Calculated results with some random noise added

{"compound": "sapphire (Al2O3)", "system": "C-on-Al substitution in the first coordination shell of the N-on-O substitution", "method": "approximate HSE06", "remark": "C_Al–N_O(+4) has rearranged away from the named sites; N_O(+4) may not be converged", "binding energy (positive if they attract) (Fermi level at the valence band's top) [eV]": 2}